Rough figures, taken from calculations and perturbed at random

rhombohedral LaAlO3, Hf_Al substitutional defect in the first coordination shell of the Sr-on-La substitution by approximate HSE06 → position of the +2/+1 level above the VBM 0.53 eV
4H-SiC (P63mc), beryllium at a silicon site by approximate HSE06 → charge transition level (0/-1) below the conduction band minimum 3.26 eV
polar orthorhombic HfO2, Al on Hf's site next to interstitial H by approximate HSE06 → complex binding energy for total charge -2 -0.03 eV
wurtzite AlN, nearest-neighbour configuration of a single Al vacancy and the Ga-on-Al substitution by approximate HSE06 (remark: Ga_Al–v_Al can rearrange into a lower defect; v_Al can rearrange into a lower defect) → stabilization energy of the pair in Ga_Al(0) + v_Al(0) → Ga_Al–v_Al(0) -0.05 eV
tetragonal rutile SnO2, nearest-neighbor pair of a zinc atom occupying a tin site and aluminum substituting for tin by approximate HSE06 (remark: the host may rearrange around Al_Sn–Zn_Sn(-1)) → defect-pair binding energy for Al_Sn(-1) + Zn_Sn(0) → Al_Sn–Zn_Sn(-1) 1.04 eV
HfSiO4 (I41/amd), B on Si's site next to N on O's site by approximate HSE06 (remark: B_Si–N_O(+1) has rearranged away from the named sites) → binding energy (attraction positive) for B_Si(0) + N_O(+1) → B_Si–N_O(+1) 2.91 eV
monoclinic Ga2O3, S on O's site next to Ti on Ga's site by approximate HSE06 → transition level above valence band (+1/0) 3.93 eV
wurtzite GaN, S on N's site next to Sc on Ga's site by approximate HSE06 → binding energy for E_F pinned at the conduction band's bottom -0.29 eV